Estimates for ideal, clean interfaces

When TaIr3(110) grown on SnO(001) is calculated with surrogate r2SCAN+rVV10 (remark: this method failed a lab check: work of separation), the work per unit area to separate the interface into two free surfaces is 2.19 J/m2.

When Fm-3m Co2MnGe(110) on Fm-3m Ir(110) is calculated with surrogate r2SCAN+rVV10, the work per unit area to separate the interface into two free surfaces is 5.09 J/m2.

When NbRh3(110) grown on Nb2GaC(0001) is calculated with surrogate r2SCAN+rVV10, the work per unit area to separate the interface into two free surfaces is 5.53 J/m2.

We ran surrogate r2SCAN+rVV10 on Pnma Ca2Ge(100) on Pnma SrCaGe(100) and found that its work per unit area to separate the interface into two free surfaces is 1.55 J/m2.

When YPt2(110) grown on Tm(0001) is calculated with surrogate r2SCAN+rVV10, the work per unit area to separate the interface into two free surfaces is 3.82 J/m2.

When Mo2C(101) grown on WC(10-10) is calculated with surrogate r2SCAN+rVV10, the work per unit area to separate the interface into two free surfaces is 4.96 J/m2.

When CaTi2O4(001) grown on hexagonal NbN(10-10) is calculated with surrogate r2SCAN+rVV10, the work per unit area to separate the interface into two free surfaces is 2.18 J/m2.

When Pt5Se4(001) grown on PdGa(100) is calculated with surrogate r2SCAN+rVV10, the work per unit area to separate the interface into two free surfaces is 1.54 J/m2.

We ran surrogate r2SCAN+rVV10 on SrGa4(112) grown on InBr(010) (remark: this method failed a lab check: work of separation) and found that its work per unit area to separate the interface into two free surfaces is 0.65 J/m2.

We ran surrogate r2SCAN+rVV10 on Ga(010) on top of Ta-terminated 211 MAX-structured Ta2AlC(0001) (remark: this method has passed no lab check, and failed one on pairs that react) and found that its reversible work per unit area to separate the interface into two free surfaces is 3.82 J/m2.

When Im-3m Na(110) on R32 Ni3Se2(10-11) is calculated with surrogate r2SCAN+rVV10, the work per unit area to separate the interface into two free surfaces is 1.12 J/m2.

We ran surrogate r2SCAN+rVV10 on PbSe(111) grown on GaSb(111)A and found that its work per unit area to separate the interface into two free surfaces is 0.7 J/m2.

When Na(111) grown on WN(10-10) is calculated with surrogate r2SCAN+rVV10, the work per unit area to separate the interface into two free surfaces is 1.2 J/m2.

When Ti(0001) on TiO2(001) (anatase structure) is calculated with surrogate r2SCAN+rVV10 (remark: this method failed a lab check: a work of adhesion's change between two substrates), the reversible work per unit area to separate the interface into two free surfaces is 3.25 J/m2.

We ran surrogate r2SCAN+rVV10 on Pm-3m HfRu(100) on P-6m2 LiPd(0001) and found that its work per unit area to separate the interface into two free surfaces is 4.55 J/m2.

When Al(111) grown on B(10-11) is calculated with surrogate r2SCAN+rVV10 (remark: this method failed a lab check: work of separation), the work per unit area to separate the interface into two free surfaces is 2.57 J/m2.

When Cu(100) grown on MgSiN2(010) is calculated with surrogate r2SCAN+rVV10 (remark: this method failed a lab check: work of separation), the work per unit area to separate the interface into two free surfaces is 1.67 J/m2.

We ran surrogate r2SCAN+rVV10 on Hf(0001) grown on LaRh2(100) and found that its work per unit area to separate the interface into two free surfaces is 4.12 J/m2.

When Au(110) grown on YOF(0001) is calculated with surrogate r2SCAN+rVV10 (remark: this method failed a lab check: work of separation), the work per unit area to separate the interface into two free surfaces is 0.47 J/m2.

We ran surrogate r2SCAN+rVV10 on Yb(100) grown on CrB(111) and found that its work per unit area to separate the interface into two free surfaces is 2.64 J/m2.

We ran surrogate r2SCAN+rVV10 on Ag(001) on top of ZrO2(110) (polar orthorhombic hafnia type) (remark: this method failed a lab check: a work of adhesion's change between two substrates) and found that its reversible work per unit area to separate the interface into two free surfaces is 0.92 J/m2.

When SrGa4(103) grown on Na3OCl(110) is calculated with surrogate r2SCAN+rVV10 (remark: this method failed a lab check: work of separation), the work per unit area to separate the interface into two free surfaces is 0.74 J/m2.

When VTc(110) grown on Pd16S7(110) is calculated with surrogate r2SCAN+rVV10, the work per unit area to separate the interface into two free surfaces is 3.95 J/m2.

When LaRu2(100) grown on ZnTe(100) is calculated with surrogate r2SCAN+rVV10 (remark: this method failed a lab check: work of separation), the work per unit area to separate the interface into two free surfaces is 1.85 J/m2.

We ran surrogate r2SCAN+rVV10 on ScB2(10-11) grown on YPtSb(100) (remark: this method failed a lab check: work of separation) and found that its work per unit area to separate the interface into two free surfaces is 2.62 J/m2.

When Cd(0001) on top of C49-structured HfSi2(111) is calculated with surrogate r2SCAN+rVV10 (remark: this method has passed no lab check, and failed one on pairs that react), the reversible work per unit area to separate the interface into two free surfaces is 1.31 J/m2.

When SrPd2(100) grown on Tb(10-10) is calculated with surrogate r2SCAN+rVV10, the work per unit area to separate the interface into two free surfaces is 2.98 J/m2.

We ran surrogate r2SCAN+rVV10 on Th(100) grown on Mo3Al2C(100) and found that its work per unit area to separate the interface into two free surfaces is 3.89 J/m2.

When P-3m1 Ta2C(0001) on P-4m2 InGaSb2(100) [zincblende (110)] is calculated with surrogate r2SCAN+rVV10 (remark: this method failed a lab check: work of separation), the work per unit area to separate the interface into two free surfaces is 2.67 J/m2.

We ran surrogate r2SCAN+rVV10 on YNi2(110) grown on TiRu(110) and found that its work per unit area to separate the interface into two free surfaces is 4.15 J/m2.

We ran surrogate r2SCAN+rVV10 on P63/mmc Ti2InN(0001) on Im-3m Li(110) and found that its work per unit area to separate the interface into two free surfaces is 2.21 J/m2.

When ScPt3(100) grown on As2Te3(100) is calculated with surrogate r2SCAN+rVV10 (remark: this method failed a lab check: work of separation), the work per unit area to separate the interface into two free surfaces is 1.79 J/m2.